Surrogate-model predictions

- wurtzite GaN in P63mc, first-neighbour pair formed by a single Zr atom replacing Ga and a single La atom replacing Ga: surrogate HSE06 binding energy of the neutral pair 0.11 eV
- monoclinic ZrO2, Sc-on-Zr substitution in the first coordination shell of Sn on the Zr sublattice: estimated HSE06 complex binding energy with E_F at the conduction band's bottom -0.22 eV
- CdTe, Sb interstitial [0], zinc-blende: surrogate r2SCAN diffusion barrier 0.54 eV
- Ta in Im-3m, H_Ta–V_Ta complex, bcc: ML-r2SCAN migration barrier 0.71 eV
- cubic BN, Li on B's site next to a vacancy of N: surrogate HSE06 (remark: shallow levels aren't counted) transition level above valence band (0/-1) 1.81 eV
- wurtzite ZnO in P63mc, Li on the Zn sublattice with C occupying one O site as its nearest neighbour: ML-estimated HSE06 (remark: shallow levels aren't counted) +4/+3 thermodynamic level (from VBM) 0.63 eV
- SiGe, ordered as zinc blende (the real alloy is random), nearest-neighbor pair of sulfur at a germanium site and oxygen in place of one silicon atom: surrogate HSE06 charge-neutral pair binding energy 2.53 eV
- zinc-blende ZnSe, one H atom in an interstitial position directly beside O on the Se sublattice: estimated HSE06 equilibrium binding energy at mid-gap 0.92 eV
- m-HfO2, one Ni atom in place of a host Hf atom paired with Ba on the Hf sublattice at nearest-neighbour distance: ML-estimated HSE06 (remark: shallow levels aren't counted) ε(+1/0) referenced to the valence band edge 0.59 eV
- 4H-SiC, complex of Ba substituting for Si and N in place of one Si atom: surrogate HSE06 (remark: shallow levels aren't counted) 0/-1 ionization level above the VBM 1.56 eV
- α-quartz SiO2, first-neighbour pair formed by Na at an interstitial site and one Ca atom in place of a host Si atom: surrogate HSE06 (remark: shallow levels aren't counted) (+2/+1) level measured from the valence band maximum 0.33 eV
- alpha-Al2O3, nearest-neighbor pair of a vacancy on the O site and a P_Al substitution: ML-estimated HSE06 binding energy (positive if they attract) (P_Al(0) + v_O(0) → P_Al–v_O(0)) 1.51 eV
- CaF2 in Fm-3m, Cl interstitial with Ti on the Ca sublattice as its nearest neighbour: surrogate HSE06 neutral-state association energy 3.23 eV
- β-Ga2O3, N at a site normally held by O immediately neighbouring the C-on-O substitution: ML-HSE06 neutral-state association energy 1.56 eV
- hafnon (HfSiO4), F on the O site paired with a Cl_i interstitial: ML-predicted HSE06 binding energy of the +3 complex -0.33 eV
- A-type La2O3, one Ga atom in place of a host La atom in the first coordination shell of the La_i defect: ML-predicted HSE06 energy lowering upon pairing, Ga_La(0) + La_i(+3) → Ga_La–La_i(+3) 0.94 eV
- rhombohedral LaAlO3, Cr interstitial in the first coordination shell of interstitial Be: ML-estimated HSE06 binding energy (positive if they attract) (between neutral defects) 0.84 eV
- zinc-blende AlAs in F-43m, complex of the Ba_Al substitutional defect and Be at a site normally held by Al at nearest-neighbour separation: estimated HSE06 reaction energy gain for Ba_Al(+1) + Be_Al(-1) + h⁺ → Ba_Al–Be_Al(+1) 0.78 eV
- TiO2 in P42/mnm, Te(O) diffusing via V(O) carrying total charge 0, rutile: ML-r2SCAN migration energy 2.66 eV
- bixbyite In2O3, Be_In-Br_O pair: surrogate HSE06 energy lowering upon pairing, Be_In(+1) + Br_O(+2) → Be_In–Br_O(+3) 1.61 eV
- 2H-AlN, Sc_Al-Ta_Al pair: ML-estimated HSE06 binding energy evaluated at the conduction band's bottom 0.64 eV
- orthorhombic Si2N2O, chlorine in place of one oxygen atom next to an extra, interstitial chlorine atom: ML-estimated HSE06 (remark: shallow levels aren't counted) location of ε(+2/+1) above the valence band edge 1.28 eV
- silicon, carbon on the silicon site paired with phosphorus substituting for silicon: ML-predicted HSE06 (remark: shallow levels aren't counted) position of the 0/-1 level above the VBM 0.89 eV
- zircon (ZrSiO4), nearest-neighbor pair of Cu on the Si site and substitutional C on the O sublattice: surrogate HSE06 neutral binding energy 6.41 eV
- YOF, Hf on the Y site paired with a Y vacancy in charge state -2, rhombohedral: ML-estimated r2SCAN migration barrier 3.34 eV
- Y3Al5O12, diffusing Fe interstitials in charge state +2, garnet: ML-r2SCAN migration energy 0.81 eV
- LiTaO3 in R3c, interstitial H atoms carrying total charge -1, rhombohedral: estimated r2SCAN long-range migration barrier 0.76 eV
- zinc-blende GaAs, one H atom in an interstitial position as a nearest neighbour of Cl at a site normally held by As: surrogate HSE06 pair binding energy at total charge +1 1.6 eV
- Si3N4, C_i in the 0 charge state, β-phase: ML-predicted HSE06 migration barrier 1.16 eV
- WS2 in P63/mmc, interstitial Te diffusion, bulk 2H, charge -2: ML-predicted r2SCAN activation energy for migration 1.42 eV
- crystalline InGaZnO4, with Ga and Zn ordered in rows, interstitial O atom paired with Na on the Zn sublattice at nearest-neighbour distance: ML-predicted HSE06 (remark: shallow levels aren't counted) +1/0 level relative to the VBM 0.41 eV
- Hf0.5Zr0.5O2 in hafnia's polar orthorhombic form, with Hf and Zr in alternate (001) planes, Sb on Hf's site next to interstitial Cu: ML-predicted HSE06 charge-conserving binding energy for Sb_Hf(+1) + Cu_i(+2) → Sb_Hf–Cu_i(+3) -0.25 eV